ML estimates for materials that may not exist:

* Sc4Co2SiHg (R-3m): ML-DFT (r2SCAN) spin polarization of the current 56 %
* Ca2ZrPuN4 (P2/m): ML-DFT (r2SCAN) spin polarization of the current 99 %
* Ag2NiSi3 (Cmmm): ML-DFT (r2SCAN) spin polarization of the current 19 %
* VW4Mo4 (Fmmm): ML-DFT (r2SCAN) spin polarization of the current -11 %
* U4Os7B6 (Im-3m): ML-DFT (r2SCAN) spin polarization of the current -22 %
* Ca4VCrGe2 (Amm2): ML-DFT (r2SCAN) spin polarization of the current -2 %
* Ni2Pd4Cu3 (I4/mmm): ML-DFT (r2SCAN) spin polarization of the current 49 %
* Sr2LaCo2O7 (I4/mmm): ML-r2SCAN+U spin polarization of the current 100 %
* ScMn2B2 (I4/mmm): ML-DFT (r2SCAN) spin polarization of the current 20 %
* ThCo2Ge2 (I4/mmm): ML-DFT (r2SCAN) spin polarization of the current 37 %
* TmV2Pd4Se8S5 (Cmm2): ML-r2SCAN+rVV10 (remark: 4f moments left out) spin polarization of the current 8 %
* Hf3Mn2Rh7 (R-3m): ML-DFT (r2SCAN) spin polarization of the current 0 %
* Hf3Zr3Co10B4 (P4/m): ML-DFT (r2SCAN) spin polarization of the current 53 %
* BaCu2Zn (R3m): ML-DFT (r2SCAN) spin polarization of the current -3 %
* Co2Ru5Ir (P31m): ML-DFT (r2SCAN) spin polarization of the current -5 %
* Si2FeRuB2 (P-4m2): ML-r2SCAN+rVV10 spin polarization of the current 5 %
* IrPd9Ti2 (P4/mmm): ML-DFT (r2SCAN) spin polarization of the current 3 %
* IrPtSn (P63/mmc): ML-DFT (r2SCAN) spin polarization of the current 18 %
* Ac4Ti2Ni2As3Se7 (P21/m): ML-DFT (r2SCAN) spin polarization of the current -1 %
* MnAlRh (Imm2): ML-DFT (r2SCAN) spin polarization of the current 28 %
* FeNi4Ir3Pt8 (P4mm): ML-DFT (r2SCAN) spin polarization of the current 10 %
* Ru4AuAl5 (P4/mmm): ML-DFT (r2SCAN) spin polarization of the current -3 %
* Ca3Cu3Mg (C2/m): ML-DFT (r2SCAN) spin polarization of the current 4 %
* Na2LiCoPd3S8 (P4mm): ML-DFT (r2SCAN) spin polarization of the current 3 %